Estimated by a model fitted to DFT

Compound, Space group, Case, Functional, Remark, Transition level ε(+/2+) measured from the VBM [eV]
o-hafnium oxide, Pca2₁, oxygen-boron pair (Oᵢ–B(Hf)), surrogate HSE, shallow levels aren't counted, 0.79